Estimated by a model fitted to DFT

compound & method & remark & W_sep [J/m^2] \\
\hline
Pd₄Se (001) grown on TaSi₂ (101̄1) & surrogate r2SCAN+rVV10 & - & 4.4 \\
Au (100) grown on fcc Co (100) & surrogate r2SCAN+rVV10 & - & 3.3 \\
CoSi (100) grown on TiIr₃ (100) & surrogate r2SCAN+rVV10 & - & 4.6 \\
P4/mmm FeNi(001) on R-3m KNdS2(0001) & surrogate r2SCAN+rVV10 & this method failed a lab check: work of separation & 0.4 \\
Im-3m Cr(100) on P-3m1 Ag2BaS2(0001) & surrogate r2SCAN+rVV10 & this method failed a lab check: work of separation & 1.8 \\
ZnP₂ (001) grown on KAlF₄ (001) & surrogate r2SCAN+rVV10 & - & 0.2 \\
ScPt₃ (110) grown on AlAs (100) & surrogate r2SCAN+rVV10 & this method failed a lab check: work of separation & 3.2 \\
Fm-3m Yb(110) on I4/mmm MoSi2(001) & surrogate r2SCAN+rVV10 & - & 2.4 \\
KSnAs (101̄0) grown on PrOBr (001) & surrogate r2SCAN+rVV10 & - & 0.3 \\
IrO₂ (101) grown on Cs₂HgO₂ (001) & surrogate r2SCAN+rVV10 & this method failed a lab check: work of separation & 0.5 \\
TiAlN₂ (001) [rock salt (100)] grown on SrMg₂Sb₂ (0001) & surrogate r2SCAN+rVV10 & this method failed a lab check: work of separation & 1.1 \\
Sc (0001) deposited on WSi₂ (110) & surrogate r2SCAN+rVV10 & this method has passed no lab check, and failed one on pairs that react & 3.7 \\
P-3m1 Ta2C(01-11) on F-43m AlP(100) & surrogate r2SCAN+rVV10 & this method failed a lab check: work of separation & 2.6 \\
Fm-3m CdO(100) on Fm-3m Li2O(111) & surrogate r2SCAN+rVV10 & - & 0.6 \\
TmAu (110) grown on PbF₂ (111) & surrogate r2SCAN+rVV10 & this method failed a lab check: work of separation & 1.6 \\
Pmmn RuB2(110) on Fm-3m MgS(100) & surrogate r2SCAN+rVV10 & this method failed a lab check: work of separation & 0.9 \\